Estimated by a model fitted to DFT

alpha-quartz SiO2 (space group P3221), Na_Si-F_O associate; ML-predicted HSE06; E_bind (Fermi energy at the conduction band edge, > 0 is attractive): -0.49 eV
monoclinic HfO2 (space group P21/c), In on Hf's site next to interstitial Cr; ML-estimated HSE06; E_bind ((In_Hf–Cr_i)^2+ from In_Hf^- + Cr_i^3+, > 0 is attractive): 1.11 eV
β-SiC, Sn_C-Ag_C associate; estimated HSE06; E_bind (Fermi energy at the valence band edge, > 0 is attractive): 0.07 eV
diamond cubic Si (space group Fd-3m), Si_i-Ag_Si associate; ML-predicted HSE06; E_bind (neutral pair from neutral constituents, > 0 is attractive): 3.09 eV